Predictions of a model fitted to DFT for possibly hypothetical materials (not calculations).

Calculations on Cr₃B₄ [Immm] with ML-r2SCAN meta-GGA yield an average linear thermal expansivity at T = 300 K of 6.2 ppm/K.